A fitted model's guesses for materials that may not exist (not simulated directly)

We ran ML-HSE06 on H6O11Sr3Ta2 [Pmma, #51] and found that its predicted band gap is 5.47 eV.